Machine-learning estimates, not calculations

B-type pentoxide-type Nb2O5(111) covered by TiAl(101) by ML-estimated r²SCAN+rVV10 (remark: this method failed a lab check: a work of adhesion's change between two substrates) → work of separation W_sep 2.27 J/m²
cubic BaSnO3(100)/orthorhombic BaZnF4(010) stack by ML-estimated r²SCAN+rVV10 → work of separation W_sep 1.02 J/m²
cubic LaRh2(100)/orthorhombic ZrGe2(010) stack by ML-estimated r²SCAN+rVV10 → work of separation W_sep 3.63 J/m²
orthorhombic Cu3Sn(001)/tetragonal MnO2(100) stack by ML-estimated r²SCAN+rVV10 (remark: this method failed a lab check: work of separation) → work of separation W_sep 1.46 J/m²
hexagonal HfB2(0001)/cubic AcH2(111) stack by ML-estimated r²SCAN+rVV10 → work of separation W_sep 2.61 J/m²
hexagonal MoTe2(0001)/rhombohedral Sb2Te2Se(0001) stack by ML-estimated r²SCAN+rVV10 → work of separation W_sep 0.26 J/m²
spinel ZnCr2O4(100)/rhombohedral KDyS2(10-14) stack by ML-estimated r²SCAN+rVV10 → work of separation W_sep 1.31 J/m²
cubic CeO2(111)/cubic AgCl(100) stack by ML-estimated r²SCAN+rVV10 → work of separation W_sep 0.58 J/m²
hexagonal MnBi(10-10)/hexagonal NiAs(10-10) stack by ML-estimated r²SCAN+rVV10 → work of separation W_sep 1.25 J/m²
NaTl-type LiGa(111)/hexagonal LaGa2(0001) stack by ML-estimated r²SCAN+rVV10 → work of separation W_sep 1.99 J/m²
cubic Cu3Au(100)/tetragonal Pd4Se(110) stack by ML-estimated r²SCAN+rVV10 → work of separation W_sep 3.54 J/m²
cubic MgPd(110)/cubic V3Si(110) stack by ML-estimated r²SCAN+rVV10 → work of separation W_sep 3.03 J/m²
tetragonal Hf3Te2(001)/hexagonal Hf(0001) stack by ML-estimated r²SCAN+rVV10 → work of separation W_sep 1.69 J/m²
trigonal TiSe2(0001)/SiC(111)A [F-43m] stack by ML-estimated r²SCAN+rVV10 (remark: this method failed a lab check: work of separation) → work of separation W_sep 1.34 J/m²
orthorhombic MoP2(010)/antiperovskite Na3OCl(110) stack by ML-estimated r²SCAN+rVV10 (remark: this method failed a lab check: work of separation) → work of separation W_sep 0.52 J/m²
stannite Ag2ZnSnS4(001)/orthorhombic InGaN2(010) [wurtzite (10-10)] stack by ML-estimated r²SCAN+rVV10 → work of separation W_sep 1.03 J/m²
rhombohedral Bi3Se4(0001)/orthorhombic Nb3B4(101) stack by ML-estimated r²SCAN+rVV10 → work of separation W_sep 2.43 J/m²
P63/m Nb3Se4(10-10) on Fm-3m HoN(100) by ML-estimated r²SCAN+rVV10 (remark: this method failed a lab check: work of separation) → work of separation W_sep 1.53 J/m²
hexagonal Pt2B(10-10)/cubic CoGa(110) stack by ML-estimated r²SCAN+rVV10 → work of separation W_sep 3.25 J/m²
hexagonal Pt2B(0001)/hexagonal YCu5(10-10) stack by ML-estimated r²SCAN+rVV10 → work of separation W_sep 3.98 J/m²
β-W(110)/cubic ZrB12(110) stack by ML-estimated r²SCAN+rVV10 → work of separation W_sep 5.61 J/m²
monoclinic TiO(20-1)/monoclinic BiSe2(100) stack by ML-estimated r²SCAN+rVV10 (remark: this method failed a lab check: work of separation) → work of separation W_sep 2.6 J/m²
cubic Ar(110)/cubic ZnS(110) stack by ML-estimated r²SCAN+rVV10 → work of separation W_sep 0.17 J/m²
hexagonal Re(10-10)/cubic PtSn2(110) stack by ML-estimated r²SCAN+rVV10 → work of separation W_sep 2.84 J/m²
Fm-3m ThN(100) on P-3m1 MgI2(0001) by ML-estimated r²SCAN+rVV10 (remark: this method failed a lab check: work of separation) → work of separation W_sep 0.52 J/m²
hexagonal CdS(11-20)/SiO2(001) [I-42d] stack by ML-estimated r²SCAN+rVV10 → work of separation W_sep 1.48 J/m²
rhombohedral As(0001)/cubic BAs(110) stack by ML-estimated r²SCAN+rVV10 (remark: this method failed a lab check: work of separation) → work of separation W_sep 0.4 J/m²
orthorhombic Ag3Sn(021)/bcc W(110) stack by ML-estimated r²SCAN+rVV10 → work of separation W_sep 3.08 J/m²
Pnma SrCO3(101) on P42/nmc HfO2(100) by ML-estimated r²SCAN+rVV10 → work of separation W_sep 1.12 J/m²
Fm-3m Fe3Si(110) on P63mc MoN(10-11) by ML-estimated r²SCAN+rVV10 → work of separation W_sep 3.61 J/m²
tetragonal Ga2AsP(001) [zincblende (100)]/rock-salt KI(100) stack by ML-estimated r²SCAN+rVV10 → work of separation W_sep 0.28 J/m²
fcc Co(111)/cubic PtSn2(110) stack by ML-estimated r²SCAN+rVV10 → work of separation W_sep 2.64 J/m²